At the ML-r2SCAN level, Sr3Au4Ga7 (C2/m) shows a predicted E_g^SOC of 0.00 eV.
At the ML-r²SCAN+rVV10 level, a-In2O3-TiO2-SiO2 (28.8 mol% TiO2 and 11.2 mol% SiO2, balance In2O3) (remark: a learned potential made the glass) shows a mean number of nearest neighbours around a cation of 5.54.
At the ML-r2SCAN level, Cr7Co (C2/m) shows a Poisson's ratio ν of 0.147.
According to ML-r²SCAN+rVV10, K2Tl3NpO6 (C2/m) has an electron density-of-states effective mass of 16.9 m_0.
At the ML-r²SCAN+rVV10 level, SrAu2SiSe4 (I222) shows a cohesive energy with SOC of 3.91 eV atom⁻¹.
At the ML-r²SCAN+rVV10 with HSE06 band edges level, RbTmO2 (10-14) [R-3m] on a CaI2 (0001) [P-3m1] substrate (remark: 4f levels left out) shows a conduction band discontinuity ΔE_c (positive if higher in the film) of 2.95 eV.
At the ML-r2SCAN level, CaAu6Al6 (Immm) shows a cohesive energy with SOC of 4.01 eV atom⁻¹.
According to ML-r²SCAN+rVV10, SrAl2AgAsP2 (P-6m2) (300 K) has a percentage contribution of tunneling to thermal conductivity of 2.7.
At the ML-PBE0 level, CuLaGaTiO6 (P4_2/mmc) shows a predicted E_g^SOC of 3.32 eV.
At the ML-r2SCAN level, SrPd3Au2 (P6/mmm) shows an ε_1 at 633 nm of -4.4.
According to ML-r2SCAN, Cu5Au2 (C2/m) has an interband part of Im ε(ω) at a photon energy of 3 eV of 6.96.
At the ML-r2SCAN level, In3FeGa3Ge2 (P-62m) shows an elastic tensor component C12 of 50 GPa.
At the ML-r2SCAN level, SrTiAu6 (Pmm2) shows a Young's modulus (Y) of 72 GPa.
At the ML-r²SCAN+rVV10 level, Sc4Ti2O (I4/mmm) shows a Young's modulus (Y) of 121 GPa.
According to ML-r2SCAN, ThAl2 (Fd-3m) has a Young's modulus (Y) of 141 GPa.
At the ML-r²SCAN+U level, CrTi17O36 (Cm) shows an elastic tensor component C44 of 67.2 GPa.